| compound | space group | system | theory | remark | donor level (0/+) above Ev [eV] |
|---|---|---|---|---|---|
| Nb₂Pd₃Se₈ | Pbam, No. 55 | Ti on the Nb site (Ti_Nb) | ML-r²SCAN with HSE06 band edges | further charges may be stable | 0.14 |